The following values are all machine-learning estimates of the named functional's results, rather than calculations or measurements. Some random noise has been added.

For the Eb for neutral defects (energy cost of separating the pair) of a defect pair of an As substitutional on O and a C substitutional on La (As_O–C_La) in hexagonal La2O3 (P-3m1, trigonal), estimated HSE yields about 2.6 eV.
The entry for a layer of Pd(001) on a substrate of ZnO(10$\bar{1}$0) with 13.1 atoms/nm² of manganese sandwiched between them (remark: not checked against measurements) records the estimated r²SCAN film-substrate work of separation (including relaxation, with the impurity remaining on the surface where it is more stable) as 2.1 J m⁻².
The estimated HSE number for the binding energy (neutral pair from neutral constituents, positive means attraction) of the hafnium-oxygen pair (Hf_Ge–O_i) in zinc blende Si0.5Ge0.5 (F-43m, modeled as an ordered alloy) is 1.79 eV.
Turning to an interstitial cobalt atom at an interface site in the V$_{3}$Si/Si(110) stack (remark: an idealized interface), the estimated r²SCAN bulk-to-interface segregation energy amounts to about -2.01 eV.
At the estimated r²SCAN level, the best-site segregation energy for an interface between Ir$_{2}$Si (Co2Si type) and Ge(110) containing niobium at an interstitial site (remark: an idealized interface) is about -3.13 eV.
If estimated r²SCAN is used for substitutional boron where Ga meets Si(110) (remark: an idealized interface), the resulting interface segregation energy (lowest-energy interface site minus semiconductor bulk site) is -0.5 eV.
In this work, the binding energy (positive if they attract) (between neutral defects) for Br on O's site next to Fe on Sn's site in rutile SnO2 (P42/mnm) at the estimated HSE level is 3.30 eV.
The relaxed work of adhesion for the Sr(001)/ZrC(001) interface after the addition of 7.7 oxygen atoms per square nanometre (remark: not checked against measurements), according to estimated r²SCAN, is 0.12 J m⁻².
For the Ag(111)/OsO$_{2}$(101) interface with 9.2 atoms/nm² of boron (remark: not checked against measurements), the estimated r²SCAN interfacial work of separation (both surfaces relaxed, impurity retained by the one that binds it more strongly) is about 1.33 J m⁻².
For a film of V(110) on Hf-terminated SrHfO$_{3}$(101) with nitrogen at a dose of 5.3e14 cm^-2 at the interface (remark: not checked against measurements), the estimated r²SCAN work of adhesion (energy per area to part the interface into relaxed surfaces, leaving the impurity where the energy is lower) is 1.17 J m⁻².
With exchange and correlation described by estimated r²SCAN, the interfacial dopant segregation energy for interstitial tungsten placed at the LaGe-on-SiGe(001) interface (remark: an idealized interface) is -2.1 eV.
Here the relaxed separation work for an overlayer of TiN(001) on TaN-terminated Ta$_{2}$N($\bar{1}$2$\bar{1}$1) with a sheet density of 9.8e14 carbon atoms per cm² at the buried interface (remark: not checked against measurements) is given by estimated r²SCAN as about 0.33 J m⁻².
System: ZrO2-terminated BaZrO$_{3}$(001) coated with TiAl(101), with phosphorus at a dose of 4.0e14 cm^-2 at the boundary (remark: this method failed a lab check: a work of adhesion's change between two substrates); functional: estimated r2SCAN+rVV10; relaxed separation energy per unit area: 1.2 J m⁻².
With estimated HSE, the binding energy Eb (neutral defects, > 0 is attractive) for Br on Si's site next to Mo on Si's site in diamond cubic Si (Fd-3m) is about 2.13 eV.
For the trapping energy (energy released when the neutral cluster binds one more neutral interstitial) of an interstitial aluminum atom added to the vacancy-centred Sb3V cluster in Si, estimated HSE yields 3.75 eV.
As for the Zn–Na complex (Zn_i–Na_i) in Si-I, the binding energy (positive if they attract) (between neutral defects) with estimated HSE comes out at 0.76 eV.
For CoSi(110) coated with Au(111), with hydrogen at 8.6 atoms per nm² at the boundary (remark: not checked against measurements), we find the estimated r²SCAN relaxed work of adhesion to be about 1.0 J m⁻².
